Crystal  Space group  System  Theory  Result
LaGdAl₄  F-43m  -  ML-DFT (r2SCAN)  bulk modulus B_0 75 GPa
Ga  Fd-3m  dilute W solute  ML-DFT (r2SCAN)  solution energy relative to the elemental solute 1.8 eV
Hg₃(LuO₄)Cl  P2₁3  -  ML-DFT (r2SCAN)  electron effective mass m* 0.4 m0
Nb₄Sb₃N  P6₃/mmc  -  ML-DFT (r2SCAN)  shear modulus μ 72 GPa